Surrogate-model predictions

ML-estimated r²SCAN+rVV10 run on Fm-3m YH2(110) on Cmce Ga(111) finished: work of separation per unit area = 1.73 J/m2
ML-estimated r²SCAN+rVV10 run on Ti2GaC(0001) on top of NbPd3(001) finished: work of separation per unit area = 4.94 J/m2
ML-estimated r²SCAN+rVV10 run on InPO4(011) on top of CaWO4(001) finished: work of separation per unit area = 1.18 J/m2
ML-estimated r²SCAN+rVV10 run on Fm-3m Rh(110) on Fm-3m BaO(100) (remark: this method failed a lab check: work of separation) finished: work of separation per unit area = 1.84 J/m2
ML-estimated r²SCAN+rVV10 run on Ta5B6(010) on top of Ti5Si4(001) finished: work of separation per unit area = 4.58 J/m2
ML-estimated r²SCAN+rVV10 run on Ti5Si4(001) on top of hexagonal NbN(10-12) finished: work of separation per unit area = 4.06 J/m2
ML-estimated r²SCAN+rVV10 run on TiAl3(001) on top of YbHg(110) finished: work of separation per unit area = 2.32 J/m2
ML-estimated r²SCAN+rVV10 run on Ti3B4(001) on top of Pd3S(111) finished: work of separation per unit area = 4.64 J/m2